At the ML-r2SCAN with HSE06's shift level, Hf–P–O glass (27.3 at.% Hf, 5.2 at.% P and 67.5 at.% O) (remark: a learned potential made the glass; this method failed a lab check) shows a RI at 633 nm of 1.983.
According to ML-r2SCAN with HSE06's shift, Ta–Y–O glass (19.6 at.% Ta, 12.5 at.% Y and 67.8 at.% O) (remark: a learned potential made the glass; this method failed a lab check) has a RI at 633 nm of 2.066.
At the ML-r2SCAN with HSE06's shift level, Zr–Al–O–N glass (32.5 at.% Zr, 4.4 at.% Al, 46.1 at.% O and 17 at.% N) (remark: a learned potential made the glass; this method failed a lab check) shows a RI at 633 nm of 2.375.
At the ML-r2SCAN with HSE06's shift level, Sr–B–O–N glass (26.1 at.% Sr, 23.1 at.% B, 31 at.% O and 19.8 at.% N) (remark: a learned potential made the glass; this method failed a lab check) shows a RI at 633 nm of 1.822.